1. Ga₆Pt₄Zr [P6̄m2]: ML-r²SCAN wavelength of the dip in R(λ) 449 nm